Machine-learning estimates, not calculations

At the surrogate r²SCAN+rVV10 level, tetragonal WSi₂ (001) on a cubic MgAu (110) substrate shows a work of separation of 2.4 J/m².
At the surrogate r²SCAN+rVV10 level, monoclinic YTaO₄ (001) on a rhombohedral MgPdF₆ (01-12) substrate shows a work of separation of 1 J/m².